| Compound | Space group | Case | Theory | Remark | Result |
|---|---|---|---|---|---|
| Sc2Sb on AlGaSb2(001) | - | - | ML-r²SCAN | - | interface energy -0.05 J/m² |
| La (001) coating on LaB6 (111) | - | - | ML-r2SCAN+rVV10 | this method failed a lab check | work of separation 1.99 J/m² |
| CeBiOS2 | P4/nmm | - | ML-r2SCAN+rVV10 | - | shear modulus 31.1 GPa |
| SrTiAl6Ge2Te7O12 | P-1 | - | ML-r²SCAN | - | mean electron mass 0.53 electron masses |
| lithium palladium fluoride (Li2PdF4) | C2/m | - | ML-r2SCAN+rVV10 | - | estimated band gap 1.67 eV |
| Ba4SnP6N14 | I-42d | - | ML-r²SCAN | - | mean electron mass 1.20 electron masses |
| Cs8Ce8Mn8Se21O3 | P-1 | - | ML-r2SCAN+rVV10 | - | estimated band gap 0.82 eV |
| francium bromide (FrBr3) | Pnma | - | ML-r2SCAN+rVV10 | - | mean electron mass 7.8 electron masses |
| melt-quenched amorphous silicon zirconium boron oxide (Zr/(Si+Zr+B) = 0.17, B/(Si+Zr+B) = 0.03) | - | - | ML-r2SCAN with HSE06's shift | a learned potential made the glass; this method failed a lab check | estimated Tauc gap 6.08 eV |
| Mo3Sn on top of a-HfO2, with 7 O/nm² at the interface | - | - | ML-r²SCAN | a learned potential made the glass | unrelaxed work of separation 2.34 J/m² |
| intermetallic GdTh5Ni10Au | P4/mmm | - | ML-r²SCAN | - | estimated band gap 0.00 eV |
| Ni3Ge | Pmmn | Ni migration by the vacancy mechanism, path: the easiest | ML-r2SCAN on a learned potential's paths | - | migration barrier 0.93 eV |
| La (001) coating on HfGeO4 (001) | - | - | ML-r2SCAN+rVV10 with HSE06 band edges | - | electron barrier 1.49 eV |
| cesium sodium indium oxide (CsNaIn2O4) | R-3m | - | ML-r²SCAN | - | estimated band gap 2.71 eV |
| melt-quenched amorphous Hf–Sn–Se (38 at.% Hf, 11 at.% Sn and 51 at.% Se) | - | - | ML-r²SCAN | a learned potential made the glass | static dielectric constant 20.7 |
| interface of CdTe0.4375S0.5625 with CdTe grown on GaSb(001) | - | - | ML-HSE06+SOC | this method failed a lab check | hole barrier from the first layer into the second -0.62 eV |
| SmCu2Si2 | I4/mmm | - | ML-r²SCAN | - | resistivity at 300 K 10.0 μΩ cm |
| Zr3Ir on ZnO(000-1) | - | - | ML-r2SCAN with HSE06 band edges | this method failed a lab check | electron barrier -0.05 eV |
| bilayer FeSCl | - | - | ML-r2SCAN+rVV10 | this method failed a lab check | work of separation 0.243 J/m² |
| K2PdCl4 (001) on a hexagonal CdS (10-10) substrate | - | - | ML-r2SCAN+rVV10 with HSE06 band edges | - | valence offset (film less substrate) -0.31 eV |
| Hf3FeCo2N | P4mm | Hf and Co on each other's sites, charge: 0 | ML-r²SCAN | - | energy to exchange two nearby atoms 2.27 eV |
| interface of In0.4375Al0.5625As0.25P0.75 with In0.375Ga0.625As0.25P0.75 grown on GaAs(001) | - | - | ML-HSE06+SOC | this method failed a lab check | hole barrier from the first layer into the second -0.30 eV |
| magnesium zinc telluride (MgZn7Te8) | P3m1 | - | ML-HSE06 | - | energy of formation -0.66 eV per atom |
| (010) SrCaIn2Fe2O8 surface | P1 | - | ML-r²SCAN | - | ionization potential 5.45 eV |